CaMgAs2 [I4/mmm]; ML-r2SCAN+rVV10; states at the Fermi level: 0.157 per eV per atom
Ni6Al2Sn [P-62m]; ML-r2SCAN; states at the Fermi level: 0.544 per eV per atom
BaRh2Ge2 [I4/mmm]; ML-r2SCAN; states at the Fermi level: 0.236 per eV per atom
Ca2MgNi4Ga3 [C2]; ML-r2SCAN; states at the Fermi level: 0.526 per eV per atom
TaGa4Al3 [I4/mmm]; ML-r2SCAN; states at the Fermi level: 0.354 per eV per atom
Ir2NbAl [Fm-3m]; ML-r2SCAN; states at the Fermi level: 0.75 per eV per atom
Ba2NiAs [R3m]; ML-r2SCAN+rVV10; states at the Fermi level: 0.704 per eV per atom
Ca5Y [Cmmm]; ML-r2SCAN; states at the Fermi level: 1.02 per eV per atom
CaNiZnCd2 [I-4m2]; ML-r2SCAN; states at the Fermi level: 0.504 per eV per atom
LaAgAl6 [P4/mmm]; ML-r2SCAN; states at the Fermi level: 0.223 per eV per atom
Sr7Rh2Ag2 [Imm2]; ML-r2SCAN; states at the Fermi level: 0.473 per eV per atom
Ca2MgNb2 [Immm]; ML-r2SCAN; states at the Fermi level: 0.685 per eV per atom